Surrogate-model predictions

We ran ML-estimated HSE06 on a nearest-neighbor Be_Hf–Mg_Hf pair in monoclinic hafnium(IV) oxide (P21/c) (remark: shallow levels aren't counted) and found that its transition level ε(2-/4-) measured down from the CBM is 3.49 eV.
We ran surrogate HSE06 on Ga on Si's site next to Pt on Si's site in 4H-SiC (P63mc) and found that its complex binding energy for (Ga_Si–Pt_Si)[1-] from Ga_Si[1-] + Pt_Si[0] (positive = bound) is 0.08 eV.
We ran surrogate HSE06 on a nearest-neighbor Nb_In–Na_i pair in c-diindium trioxide and found that its complex binding energy for (Nb_In–Na_i)[3+] from Nb_In[2+] + Na_i[1+] (positive = bound) is -0.62 eV.
We ran ML-HSE06 on Nb diffusing interstitially in β-gallium sesquioxide (+5 charge state) and found that its migration barrier is 1.64 eV.
When a nearest-neighbor K_Al–N_O pair in rhombohedral lanthanum aluminium oxide (R-3c) is calculated with estimated HSE06, the complex binding energy for (K_Al–N_O)[3-] from K_Al[2-] + N_O[1-] (positive = bound) is -0.73 eV.
We ran surrogate HSE06 on a nearest-neighbor Sr_Ce–Va_Ce pair in ceria (ceric oxide) (Fm-3m) (remark: shallow levels aren't counted) and found that its transition level ε(2-/4-) measured down from the CBM is 1.86 eV.
We ran ML-HSE06 on Y on Be's site next to Zn on Be's site in wurtzite BeO (P63mc) (remark: shallow levels aren't counted) and found that its transition level ε(1+/1-) measured from the VBM is 7.46 eV.
When C migration by the vacancy mechanism in Si3N4 (P63/m) (β-phase, on N's site, paired with a vacancy of N, charge 0) is calculated with estimated HSE06, the migration barrier is 5.18 eV.
We ran surrogate HSE06 on a nearest-neighbor N_O–N_i pair in cubic yttrium sesquioxide and found that its complex binding energy for (N_O–N_i)[1+] from N_O[0] + N_i[1+] (positive = bound) is 1.98 eV.
We ran ML-predicted HSE06 on a nearest-neighbor Te_N–Li_i pair in wurtzite gallium mononitride (P63mc) and found that its complex binding energy for (Te_N–Li_i)[2+] from Te_N[1+] + Li_i[1+] (positive = bound) is -0.18 eV.
We ran estimated HSE06 on a nearest-neighbor F_O–O_N pair in sinoite (disilicon dinitride oxide) (remark: shallow levels aren't counted) and found that its transition level ε(0/2-) measured from the VBM is 5.27 eV.
We ran ML-HSE06 on a nearest-neighbor Nb_Zr–Sb_Zr pair in m-zirconium(IV) oxide and found that its complex binding energy for (Nb_Zr–Sb_Zr)[2-] from Nb_Zr[1-] + Sb_Zr[1-] (positive = bound) is -0.07 eV.